SrPt2In2 (space group Cm) / ML-r²SCAN / resistivity–mean free path product along the worst axis 26 ×10⁻¹⁶ Ω m²
Rb8Li8Zn7CoO16 (space group Cm) / ML-r²SCAN / spontaneous magnetization 0.07 T